# A fitted model's guesses for possibly hypothetical materials (not first-principles results)

ML-r2SCAN run on tetragonal NiPb2 (No. 140) finished: bulk modulus K = 76 GPa
ML-r2SCAN+U run on orthorhombic MnGe(BO3)2 (No. 52) finished: bulk modulus K = 165 GPa